| Crystal | Symmetry | System | Functional | Remark | Result |
|---|---|---|---|---|---|
| junction between GaSb and Hg₀.₃₇₅Cd₀.₆₂₅S₀.₂₅Te₀.₇₅ on a (001) Zn₀.₃₇₅Cd₀.₆₂₅Se substrate | - | - | ML-HSE06 + SOC | this method failed a lab check | conduction band offset of Hg₀.₃₇₅Cd₀.₆₂₅S₀.₂₅Te₀.₇₅ with respect to GaSb -0.75 eV |
| NaCa2CuS3 | R3m | (0001) surface | ML-DFT-r2SCAN | - | VBM depth below vacuum 2.30 eV |
| hexagonal Ti(10-11)/rhombohedral AlF₃(01-12) Schottky contact | - | - | ML-r2SCAN+rVV10 with HSE06 band edges | this method failed a lab check | electron barrier height 2.98 eV |
| tetragonal copper scandium sulfide CuScS₂ | I-42d, #122 | - | ML-HSE06+D3 | without LO-TO splitting | maximum zone-center phonon frequency (no LO-TO splitting) 384 cm⁻¹ |
| amorphous Nb₁₂.₃Al₁₁.₆La₁₁.₂O₆₄.₉ | - | - | ML-r2SCAN+rVV10 | a learned potential made the glass | per-atom formation energy -3.30 eV per atom |
| C10H5Cs2N3O4 | Cc | - | ML-r2SCAN+rVV10 | - | electron effective mass m* 7.9 mₑ |
| triclinic SrSc₂(SeO₃)₄ | P-1, #2 | Zr_Sc defect, in the growth that favours it most | ML-r2SCAN with HSE06 band edges | further charges may be stable | energy of defect formation with the Fermi level at the gap centre 0.89 eV |
| Rb2PdF4 | C2/m | - | ML-DFT-r2SCAN | - | electron effective mass m* 7.7 mₑ |